# Learned estimates of DFT results for known or invented materials

[ML-HSE06] SnNbTe2 [R3m]: estimated energy gap = 0.00 eV
[ML-HSE06] Ti₄InSi₂C₃ [Cm]: estimated energy gap = 0.00 eV
[ML-HSE06] Mn(NH3)2Cl2 [C2/m]: estimated energy gap = 4.95 eV
[ML-HSE06] Sn3N4 [P21/m]: estimated energy gap = 1.46 eV
[ML-HSE06] S₁₈H₃₀Cl₂O₂As₂ [P-1]: estimated energy gap = 3.11 eV
[ML-HSE06] LuFePN [P4/mmm]: estimated energy gap = 0.00 eV
[ML-HSE06] KFeCrF₆ [C2/c]: estimated energy gap = 3.50 eV
[ML-HSE06] Cs₂Y₆InGa₂Bi₇ [Cmm2]: estimated energy gap = 0.00 eV
[ML-HSE06] GeCr₃S₈ [C2/m]: estimated energy gap = 0.00 eV
[ML-HSE06] SrHf₄Zr₂Cl₁₂ [P1]: estimated energy gap = 1.35 eV
[ML-HSE06] K2MgP2S7 [P-1]: estimated energy gap = 3.55 eV
[ML-HSE06] Ra3V2Se8 [R-3m]: estimated energy gap = 1.68 eV
[ML-HSE06] La₇Ta₃W₄O₃₀ [P-1]: estimated energy gap = 4.66 eV
[ML-HSE06] SrBiON [Pca2₁]: estimated energy gap = 1.76 eV
[ML-HSE06] Mg₅Al₂Si₂N₈ [Pbcn]: estimated energy gap = 4.33 eV
[ML-DD-r2SCANH with spin-orbit coupling] Na2CaBi2I4O15 [Cmc21]: estimated energy gap = 4.95 eV
[ML-HSE06] Cu₂Se₃ [Pnnm]: estimated energy gap = 0.00 eV
[ML-HSE06] La4SiSe2Te [P2/m]: estimated energy gap = 0.00 eV
[ML-HSE06] BaNa2SrMg2H4Br6 [P4/nmm]: estimated energy gap = 4.75 eV
[ML-HSE06] Sn₂ZrF₈·6H₂O [C2/c]: estimated energy gap = 5.68 eV
[ML-HSE06] Na₄Mg₆GaCu [P6₃/mmc]: estimated energy gap = 0.00 eV
[ML-HSE06] P₂InTaO₇ [Imma]: estimated energy gap = 2.35 eV
[ML-HSE06] RbCuYF6 [P1]: estimated energy gap = 4.74 eV
[ML-HSE06 with spin-orbit coupling] Li₃Ag₁₄GaBr₁₈ [P31m]: estimated energy gap = 2.05 eV
[ML-HSE06] Na₂In(CO₃)(PO₄) [P2₁/m]: estimated energy gap = 5.46 eV
[ML-HSE06] K4Na2MnCu4Pb10 [P1]: estimated energy gap = 0.00 eV
[ML-HSE06] VMnRhIr [Pmmm]: estimated energy gap = 0.00 eV
[ML-HSE06] YCuInS₃ [Ama2]: estimated energy gap = 0.73 eV
[ML-HSE06+D3] MgAl₂Te₄ [R-3m]: estimated energy gap = 1.44 eV
[ML-HSE06] CaVSi₄O₁₀ [P4/ncc]: estimated energy gap = 3.34 eV
[ML-DD-RSH-CAM with spin-orbit coupling] MgSe [P6₃mc]: estimated energy gap = 4.51 eV
[ML-HSE06] Mn₃Dy₂S₆ [C2/m] (remark: 4f levels left out): estimated energy gap = 2.32 eV